Estimates for ideal, clean interfaces

Rb2TeCl6(100)/KBiS2(11-20) by surrogate r2SCAN+rVV10 -> work of separation 0.4 J/m²
Im-3m K(111) on Pmn21 Cu2CdSiS4(010) by surrogate r2SCAN+rVV10 (remark: this method failed a lab check: work of separation) -> work of separation 0.7 J/m²
TiC(100)/Nb2C(100) by surrogate r2SCAN+rVV10 -> work of separation 3.3 J/m²
Al3Sc(111) bonded to MoN-ended MoN(11−20) (δ-MoN type) by surrogate r2SCAN+rVV10 (remark: this method has passed no lab check, and failed one on pairs that react) -> work of separation 3.5 J/m²
BaPdS2(110)/tetragonal GeO2(110) by surrogate r2SCAN+rVV10 -> work of separation 0.9 J/m²
Ce(111) bonded to B-ended NbB2(0001) (aluminium diboride type) by surrogate r2SCAN+rVV10 (remark: this method has passed no lab check, and failed one on pairs that react) -> work of separation 5 J/m²
Ca(001) bonded to Ti-ended PbTiO3(100) (tetragonal perovskite type) by surrogate r2SCAN+rVV10 (remark: this method failed a lab check: a work of adhesion's change between two substrates) -> work of separation 2.6 J/m²
bcc W(110)/Sc2C(10-10) by surrogate r2SCAN+rVV10 -> work of separation 3 J/m²
Ta(110) bonded to Mo-ended SrMoO3(001) (cubic perovskite type) by surrogate r2SCAN+rVV10 (remark: this method has passed no lab check, and failed one on pairs that react) -> work of separation 3.7 J/m²
TiW(100) [bcc (100)]/Ti(0001) by surrogate r2SCAN+rVV10 -> work of separation 4.2 J/m²
Ba2Bi2O5(100)/ZnCl2(100) by surrogate r2SCAN+rVV10 -> work of separation 1.1 J/m²
FePd(001)/CaP(10-10) by surrogate r2SCAN+rVV10 (remark: this method failed a lab check: work of separation) -> work of separation 2.3 J/m²